ML-r2SCAN meta-GGA gives Zr5Sn4P4Ru3 (#11) an ω_p of 2.66 eV.

ML-r2SCAN meta-GGA predicts that Ti3Nb2Zn3 (Immm) has an ω_p of 2.97 eV.

ML-r2SCAN meta-GGA gives La3Mg3Ga30BMo4 (R3m) an ω_p of 2.31 eV.

ML-r2SCAN meta-GGA gives Au6Pt6Th2Ce (#139) an ω_p of 3.55 eV.

ML-r2SCAN meta-GGA gives Fe6B3PtC2 (#166) an ω_p of 2.55 eV.

ML-r2SCAN meta-GGA gives FeRuCr2 (#123) an ω_p of 3.92 eV.

ML-r2SCAN meta-GGA gives VFeSiRu3W (P4/mmm) an ω_p of 3.44 eV.

ML-r2SCAN meta-GGA gives Au7NiIn10YBa6 (#1) an ω_p of 2.64 eV.

ML-r2SCAN meta-GGA gives Mg2CuAl (P4mm) an ω_p of 7.09 eV.

ML-r2SCAN meta-GGA predicts that GaPd (I41/amd) has an ω_p of 6.21 eV.

ML-r2SCAN+rVV10 gives V3O2Se4 (#156) an ω_p of 1.20 eV.

ML-r2SCAN meta-GGA gives Y3Al4Ge5Pt4 (#65) an ω_p of 3.58 eV.

ML-r2SCAN meta-GGA predicts that Zr2FeCo6 (C2/m) has an ω_p of 3.14 eV.

ML-r2SCAN meta-GGA gives Co5Zn2GeB2 (P4/mbm) an ω_p of 2.66 eV.

ML-r2SCAN meta-GGA predicts that Mn22Nb18Pt5 (C2) has an ω_p of 1.31 eV.

ML-r2SCAN meta-GGA gives InAgYCa (#2) an ω_p of 3.15 eV.

ML-r2SCAN, from the Fermi surface gives CuLa2Si (#157) an average Drude plasma frequency of 2.00 eV.

ML-r2SCAN+rVV10 gives Sn3Ag6InLaCa3 (#187) an ω_p of 3.36 eV.

ML-r2SCAN meta-GGA predicts that YTi2In4 (I4/mmm) has an ω_p of 2.60 eV.

ML-r2SCAN meta-GGA gives LaCaBa (#129) an ω_p of 1.74 eV.

ML-r2SCAN meta-GGA gives Co6NiAs4 (P-6m2) an ω_p of 2.06 eV.

ML-r2SCAN meta-GGA gives Sn3FeZn4Ti5Zr5 (#193) an ω_p of 1.73 eV.

ML-r2SCAN meta-GGA gives Sn3MgY (#57) an ω_p of 4.18 eV.

ML-r2SCAN meta-GGA predicts that ReW5Si12 (#65) has an ω_p of 2.79 eV.